Crystal  Theory  Remark  W_sep (unrelaxed) [J/m²]
a-Al2O3 with a crystalline Zr3AlC4 metal gate, with 2 interfacial O atoms per nm²  ML-r2SCAN meta-GGA  a learned potential made the glass  3.01
Co3Au on amorphous HfO2  ML-r2SCAN meta-GGA  a learned potential made the glass  1.08